ML-r²SCAN+rVV10 gives SnKY₃Se₇ (P6₃, hexagonal) (300 K) a lattice component of thermal conductivity (κl) of 0.63 W m-1 K-1.
ML-r²SCAN+rVV10 shifted to the HSE06 gap predicts that SiGeB₃ (R3̄, rhombohedral) has a predicted absorption onset relative to the band gap of 0.727 eV.
ML-r2SCAN predicts that Hf₃Ni₃GeRhW₄ (Fddd, orthorhombic) has an Im ε_inter at ħω = 1.5 eV of 33.2.
ML-r²SCAN+rVV10 shifted to the HSE06 gap predicts that C4H10N8O6 (P-1) has a predicted absorption onset relative to the band gap of 0.065 eV.